These calculated values have been blurred a little, so none is exact

Within approximate HSE06 hybrid DFT, a copper interstitial defect neighboring a substitutional nitrogen impurity at the oxygen site in baddeleyite-type hafnium oxide is found to have a binding energy (positive if they attract) (N_O(+2) + Cu_i(+2) → N_O–Cu_i(+4)) of -1.01 eV.